{"formula": "Mg7ZnBi4P4N16", "sg": "R-3m", "xc": "ML-HSE06 hybrid DFT", "ion-clamped dielectric constant": 6.00}